Estimates for ideal, clean interfaces

According to ML-r²SCAN+rVV10, orthorhombic GdScO3(110) with a hexagonal Ru(10-11) overlayer (remark: this method failed a lab check: work of separation) has a work of separation of 1.84 J/m².
At the ML-r²SCAN+rVV10 level, orthorhombic CaAg(001) with a body-centered cubic K(100) overlayer shows a work of separation of 0.59 J/m².
According to ML-r²SCAN+rVV10, Pb(001) on TiSi2(001) (C49 structure) (remark: this method has passed no lab check, and failed one on pairs that react) has a work of separation of 1.22 J/m².
At the ML-r²SCAN+rVV10 level, the Ni2B(112)/Pd(001) interface (remark: this method has passed no lab check, and failed one on pairs that react) shows a work of separation of 3.88 J/m².
According to ML-r²SCAN+rVV10, P63/mmc Ru(0001) on I4/mcm TiSb2(101) has a work of separation of 3.3 J/m².
At the ML-r²SCAN+rVV10 level, orthorhombic Ti9Se2(100) with a cubic LaPb3(110) overlayer shows a work of separation of 2.49 J/m².
At the ML-r²SCAN+rVV10 level, cubic Nb3Sn(100) with a hexagonal Ho(10-10) overlayer shows a work of separation of 3.18 J/m².
At the ML-r²SCAN+rVV10 level, the YVO4(110)/In(101) interface (remark: this method failed a lab check: a work of adhesion's change between two substrates) shows a work of separation of 0.45 J/m².
According to ML-r²SCAN+rVV10, orthorhombic GeS(100) with a MAX-phase V2GaC(0001) overlayer (remark: this method failed a lab check: work of separation) has a work of separation of 2.95 J/m².
At the ML-r²SCAN+rVV10 level, hexagonal TiSe(10-10) with a cubic V3Si(100) overlayer shows a work of separation of 2.69 J/m².
According to ML-r²SCAN+rVV10, rhombohedral BaTiO3(11-20) with a cubic Co3O4(110) overlayer has a work of separation of 2.52 J/m².
At the ML-r²SCAN+rVV10 level, cubic KZnF3(100) with a body-centered cubic Na(100) overlayer (remark: this method failed a lab check: work of separation) shows a work of separation of 1.03 J/m².